crystal	symmetry	theory	theoretical maximum power conversion efficiency of a 0.5 μm thick solar cell from direct absorption [%]
MgCa2N2	P21/c	ML-r2SCAN shifted to the HSE06 gap	9.6